Ga0.5625In0.4375As–In0.4375Al0.4375Ga0.125As0.875P0.125 heterointerface on a (001) In0.6875Ga0.3125P substrate by ML-HSE06 + spin-orbit coupling (remark: this method failed a lab check) => conduction band discontinuity ΔEc (positive if higher in In0.4375Al0.4375Ga0.125As0.875P0.125) 0.46 eV